CaMg2N2 (P-3m1), gallium incorporated on the magnesium sublattice / ML-HSE06 (remark: further charges may be stable) / (+/0) CTL above the VBM: 3.16 eV
BaIn2O4 (P2_1/c), nitrogen incorporated on the oxygen sublattice / ML-r2SCAN with HSE06 band edges (remark: further charges may be stable) / (+/0) CTL above the VBM: 1.22 eV
Li2MgBr4 (Cmmm), aluminum incorporated on the magnesium sublattice / ML-HSE06 (remark: further charges may be stable) / (+/0) CTL above the VBM: 4.35 eV
sillenite-type Bi12SiO20, phosphorus incorporated on the silicon sublattice / ML-r2SCAN with HSE06 band edges (remark: further charges may be stable) / (+/0) CTL above the VBM: 3.57 eV
o-HfO2 (Pca2_1), niobium incorporated on the hafnium sublattice / ML-HSE06 (remark: further charges may be stable) / (+/0) CTL above the VBM: 3.63 eV
K3VS4 (P-43m), hydrogen at an interstitial site / ML-DD-RSH-CAM (remark: further charges may be stable) / (+/0) CTL above the VBM: 1.47 eV
BeCN2 (I-42d), aluminum incorporated on the beryllium sublattice / ML-HSE06 (remark: further charges may be stable) / (+/0) CTL above the VBM: 3.86 eV
Rb2Pt(CN)4 (Imma), interstitial H / ML-DD-RSH-CAM (remark: further charges may be stable) / (+/0) CTL above the VBM: 3.87 eV
NaLi3SiO4 (I41/a), Cl on O's site / ML-HSE06 (remark: further charges may be stable) / (+/0) CTL above the VBM: 5.42 eV
As2Se3 (P2_1/c), chlorine incorporated on the selenium sublattice / ML-r2SCAN+rVV10 with HSE06 band edges (remark: further charges may be stable) / (+/0) CTL above the VBM: 1.12 eV
LuYO2(O2) (Cm), zirconium incorporated on the yttrium sublattice / ML-DD-RSH-CAM (remark: further charges may be stable) / (+/0) CTL above the VBM: 5.46 eV
AuAlTe2 (Ibam), fluorine incorporated on the tellurium sublattice / ML-r2SCAN+rVV10 with HSE06 band edges (remark: further charges may be stable) / (+/0) CTL above the VBM: 0.91 eV
CaAlON (Pmc21), N vacancy / ML-HSE06 (remark: further charges may be stable) / (+/0) CTL above the VBM: 3.68 eV
ordered Mg0.5Hg0.5SiP2 (I-4), bismuth incorporated on the silicon sublattice / ML-r2SCAN with HSE06 band edges (remark: further charges may be stable) / (+/0) CTL above the VBM: 1.35 eV
Nb2Se9 (P-1), antimony incorporated on the selenium sublattice / ML-HSE06 (remark: further charges may be stable) / (+/0) CTL above the VBM: 0.23 eV
Li6LaAs3 (P31m), vacancy on the arsenic sublattice / ML-HSE06 (remark: further charges may be stable) / (+/0) CTL above the VBM: 1.21 eV
SrZrO3 (R-3c), zirconium-on-strontium antisite / ML-DD-RSH-CAM (remark: further charges may be stable) / (+/0) CTL above the VBM: 5.90 eV
Ba2SiSe4 (P2_1/m), indium incorporated on the silicon sublattice / ML-r2SCAN+rVV10 with HSE06 band edges (remark: further charges may be stable) / (+/0) CTL above the VBM: 0.49 eV
SrAl2Sb2O7 (R32), Fe on Sb's site / ML-r2SCAN with HSE06 band edges (remark: further charges may be stable) / (+/0) CTL above the VBM: 0.63 eV
MgZn2O3 (Imm2), chlorine incorporated on the oxygen sublattice / ML-r2SCAN with HSE06 band edges (remark: further charges may be stable) / (+/0) CTL above the VBM: 3.18 eV
RhGa3N4 (P-43m), nitrogen-on-rhodium antisite / ML-r2SCAN with HSE06 band edges (remark: further charges may be stable) / (+/0) CTL above the VBM: 0.91 eV
B3ScN4 (Cm), hydrogen at an interstitial site / ML-HSE06 (remark: further charges may be stable) / (+/0) CTL above the VBM: 2.87 eV
SiAs2 (Pbam), carbon incorporated on the arsenic sublattice / ML-r2SCAN+rVV10 with HSE06 band edges (remark: further charges may be stable) / (+/0) CTL above the VBM: 0.01 eV
chalcopyrite AgGaTe2, interstitial gallium / ML-HSE06 (remark: further charges may be stable) / (+/0) CTL above the VBM: 1.27 eV